Estimates from a network trained on simulations

crystal & method & remark & valence offset (film less substrate) [eV] \\
\hline
cubic KZnF$_3$(110)/zircon-type NbBO$_4$(100) heterointerface & ML-r2SCAN+rVV10 with HSE06 band edges & - & -1.0 \\
trigonal MgO$_2$H$_2$(0001)/trigonal Te(10$\bar{1}$0) heterointerface & ML-r2SCAN+rVV10 with HSE06 band edges & - & -1.3 \\
tetragonal Nd$_2$O$_2$Te(103)/orthorhombic Ca$_2$Si(011) heterointerface & ML-r2SCAN+rVV10 with HSE06 band edges & 4f levels left out & -1.6 \\
cubic RbMnF$_3$(100)/tetragonal AgAlS$_2$(101) heterointerface & ML-r2SCAN+rVV10 with HSE06 band edges & - & -0.9 \\
rhombohedral IrF$_3$(10$\bar{1}$4)/trigonal Si$_3$N$_4$(10$\bar{1}$0) heterointerface & ML-r2SCAN+rVV10 with HSE06 band edges & - & 0.6 \\
TiO$_2$(100) [P4$_2$/mnm]/rhombohedral RbErO$_2$(10$\bar{1}$4) heterointerface & ML-r2SCAN+rVV10 with HSE06 band edges & 4f levels left out & -1.1 \\
cubic PbSe(110)/rhombohedral RbTmO$_2$(0001) heterointerface, lattice match 2 & ML-r2SCAN+rVV10 with HSE06 band edges & 4f levels left out & -0.2 \\
rhombohedral CdCl$_2$(0001)/orthorhombic Sr$_2$PdO$_3$(101) heterointerface & ML-r2SCAN+rVV10 with HSE06 band edges & - & -4.1 \\
tetragonal AgInS$_2$(101)/tetragonal CuAlSe$_2$(101) heterointerface & ML-r2SCAN+rVV10 with HSE06 band edges & - & -0.3 \\
cubic Rb$_2$Se(110)/cubic Cu$_3$NbS$_4$(110) heterointerface & ML-r2SCAN+rVV10 with HSE06 band edges & - & 0.4 \\
delafossite CuCrO$_2$(1$\bar{1}$02)/cubic BaS(100) heterointerface & ML-r2SCAN+rVV10 with HSE06 band edges & - & 0.2 \\
cubic HfO$_2$(111)/tetragonal SnO$_2$(100) heterointerface & ML-r2SCAN+rVV10 with HSE06 band edges & - & 0.5 \\
c-BN(110)/cubic SnF$_3$(100) heterointerface & ML-r2SCAN+rVV10 with HSE06 band edges & - & 0.4 \\
rhombohedral InSe(0001)/InSe(0001) [P6$_3$/mmc] heterointerface & ML-r2SCAN+rVV10 with HSE06 band edges & - & 0.0 \\
tetragonal K$_2$MgH$_4$(001)/cuprite Cu$_2$O(110) heterointerface, lattice match 2 & ML-r2SCAN+rVV10 with HSE06 band edges & - & -1.5 \\
F-43m ZnS(110) on R-3c Ga2O3(0001) & ML-r2SCAN+rVV10 with HSE06 band edges & - & 1.6 \\
cubic SnF$_3$(100)/perovskite CaSnO$_3$(010) heterointerface & ML-r2SCAN+rVV10 with HSE06 band edges & - & 0.9 \\
trigonal ZrSe$_2$(0001)/hexagonal ZnO(0001)B heterointerface, lattice match 2 & ML-r2SCAN+rVV10 with HSE06 band edges & - & 0.3 \\
tetragonal SnO$_2$(110)/monoclinic Pb$_2$O$_3$(10$\bar{1}$) heterointerface & ML-r2SCAN+rVV10 with HSE06 band edges & - & -1.2 \\
cubic NaCl(110)/trigonal SiO$_2$(10$\bar{1}$1) heterointerface, lattice match 2 & ML-r2SCAN+rVV10 with HSE06 band edges & - & 1.3 \\
tetragonal MgF$_2$(100)/monoclinic HfSe$_3$(001) heterointerface & ML-r2SCAN+rVV10 with HSE06 band edges & - & -5.6 \\
Fm-3m MgO(100) on I222 Ag2BaSnS4(100) & ML-r2SCAN+rVV10 with HSE06 band edges & - & -1.1 \\
trigonal La$_2$O$_3$(01$\bar{1}$1)/rock-salt KF(100) heterointerface & ML-r2SCAN+rVV10 with HSE06 band edges & - & 3.1 \\
orthorhombic Ca$_3$GeO(110)/monoclinic As$_2$Te$_3$(201) heterointerface & ML-r2SCAN+rVV10 with HSE06 band edges & - & 0.8 \\